Surrogate-model predictions

Compound & System & Method & Remark & Transition level above valence band (-1/-3) [eV] \\
\hline
monoclinic HfO2 & vacancy of Hf next to interstitial Na & ML-estimated HSE06 & shallow levels aren't counted & 1.82 \\